Estimates, from a fitted model

Columns: ML-estimated refraction index; ML-estimated bulk modulus [gigapascals]; ML-estimated isotropic shear modulus [gigapascals]; ML-estimated Debye temperature [K]
potassium strontium gallium selenide (KSr<sub>2</sub>Ga<sub>5</sub>Se<sub>10</sub>) | 2.4 30.6 18 208
beryllium aluminum zinc oxide (Be<sub>0.98</sub>Al<sub>2</sub>Zn<sub>0.02</sub>O<sub>4</sub>) | 1.7 241 160 1022
Hf<sub>2</sub>H<sub>6</sub>O | 2.5 115 59 433
Cu<sub>0.04</sub>K<sub>1.96</sub>Mg<sub>2</sub>S<sub>3</sub>O<sub>12</sub> | 1.5 45.3 31 447
MgBrF | 1.7 39.6 24 312
Cmc21 Ho3FeSe6 | 2.9 63 28 228
P-1 Zn2Sr(AsSe4)2 | 2.7 29.6 15 198
K2PbCl6 | 1.8 13.5 6.2 152
CuBrF | 2.1 22.7 13 194
erbium aluminate (ErAlO<sub>3</sub>) | 2.0 211 120 598
CsBi<sub>2</sub>ClO<sub>6</sub> | 1.9 28.6 14 179
orthorhombic SmSeIO<sub>3</sub> (Pnma) | 1.9 45.9 19 220
Sb<sub>0.37</sub>La<sub>0.63</sub>TeI | 3.4 27.1 13 150
CaZrGe2O7 | 1.8 128 49 470
CsSbO<sub>2</sub>H<sub>2</sub> | 1.8 15.1 8 170
NH<sub>4</sub>HgBr<sub>3</sub> | 1.9 14.8 6.2 141
manganese nickel molybdenum oxide (MnNiMo<sub>3</sub>O<sub>8</sub>) | 2.5 154 61 446
MgO<sub>7</sub>Si<sub>2</sub>Zr | 1.7 158 72 657
HoZnAsO | 3.2 93 42 297
Te<sub>3</sub>S<sub>8</sub> | 2.9 14.3 10 174
SrNiSeO | 2.6 54 27 244
scandium aluminum nitride (Sc<sub>0.29</sub>Al<sub>0.71</sub>N) | 2.3 168 90 770
Tl<sub>2</sub>Mn<sub>2</sub>(SeO<sub>4</sub>)<sub>3</sub> | 1.9 38.0 19 240
orthorhombic AgNiPO<sub>4</sub> (Pnma) | 1.8 94 39 395
Co2Hg2H2Br2O11 | 2.0 41.9 18 234
silver chromium chloride (Ag<sub>3</sub>CrCl<sub>6</sub>) | 2.0 30.3 8 155
cerium neodymium oxide (Ce<sub>0.96</sub>Nd<sub>0.04</sub>O<sub>1.85</sub>) | 2.4 196 80 447
magnesium manganese aluminum oxide (Mg<sub>0.06</sub>Mn<sub>0.94</sub>Al<sub>2</sub>O<sub>4</sub>) | 1.8 199 90 705
orthorhombic KLiV<sub>2</sub>ZnO<sub>7</sub> (Pmc2<sub>1</sub>) | 1.8 36.3 19 347
SrMg(CO<sub>3</sub>)<sub>2</sub> | 1.6 83 40 492
GaSb<sub>0.53</sub>As<sub>0.47</sub> | 3.8 65 39 299
SrSiHg<sub>3</sub>O<sub>6</sub> | 2.0 78 28 224